Estimates, from a fitted model

For each compound: ML-estimated shear modulus [GPa]; ML-estimated characteristic Debye temperature [K]; ML-estimated point of fusion [K]
Co$_{6}$Sn$_{5}$P$_{4}$S$_{24}$ is 19.9 250 1018
Co$_{0.976}$In$_{0.011}$Ca$_{0.003}$Ni$_{0.001}$CO$_{3}$ (R$\bar{3}$c) is 57 550 1302
Fe$_{1.9}$Ru$_{0.1}$P is 90 500 1483
Cu$_{6}$O$_{5}$ is 24.5 290 1444
Cd$_{2}$Sn is 16.3 180 522